Machine-learning estimates, not calculations

{"compound": "diamond cubic Si", "system": "Cu–N complex (Cu_i–N_i)", "method": "ML-estimated HSE06", "Eb for Cu_i^• + N_i^• -> (Cu_i-N_i)^•• (energy released on pairing) [eV]": 0.27}